Q: What does ML-r²SCAN+U give for CaMn2(PSe4)2 (C2/c)?
A: The hole mass is 3.4 m_e.

Task: estimate the ML-DFT (r2SCAN) result for WPd(CO4)2 (P-1, no. 2).
Answer: hole mass 5.4 m_e

Task: estimate the ML-DFT (r2SCAN) result for HHgP3O9 (P212121, no. 19).
Answer: hole mass 7.1 m_e

Task: estimate the ML-r²SCAN+rVV10 result for RbNaPtCl6 (P-31c).
Answer: hole mass 11.6 m_e

Q: What does ML-DFT (r2SCAN) give for CsPO3 (I212121, no. 24)?
A: The hole mass is 11.5 m_e.

Q: What does ML-r²SCAN+rVV10 give for C18H36Cl4N8O6Pt (P-1, no. 2)?
A: The hole mass is 16.8 m_e.

Task: estimate the ML-DFT (r2SCAN) result for Zn12Ge5O20(CO4) (P1, no. 1).
Answer: hole mass 8.4 m_e

Q: What does ML-r²SCAN+rVV10 give for Fr2K3YCuI3Br6 (P3, no. 143)?
A: The hole mass is 11.3 m_e.